# Output of a DFT surrogate for known or invented materials (not first-principles results)

amorphous Si0.37Ca0.26B0.21La0.16O0.81N0.497 by ML-r²SCAN+rVV10 (remark: a learned potential made the glass) → density 3.48 g/cm³
amorphous 69.1SiO2-26.2TiO2-4.7Al2O3 (mol%) by an ML model of a learned potential → density 2.49 g/cm³